Estimates, from a fitted model

ML-estimated direct energy gap [eV]
Sr2SiS4: 4.1
rhombohedral CeNCl (R-3m): 2.7
SrZn2P1.3As0.7: 1.5
Na3InSe4Ag: 2.1
Ba4MnRe2O12: 1.6
BaZrSe3: 0.9
Ag2GdInTe4: 1.1
Sr2Li2Nd3In3Sb8: 0.52
AlInTe3: 1.5
Nd0.19Bi1.81S3: 1.4
KInI4: 3.0
Hf3Be6Br3N7: 3.6
Sr3Al3N5: 3.6
AgIn0.93Hf0.07O2: 3.0
TlDyTe2: 1.4
P2Ir2Se9: 1.5